# Machine-learning estimates for real and hypothetical materials

crystal	symmetry	method	result
TiPdPt2O6	Cmmm	ML-r²SCAN+U and HSE06	optical dielectric constant 7.99
InAs(110) covered by YTe	-	ML-r2SCAN	interfacial energy -0.33 J/m2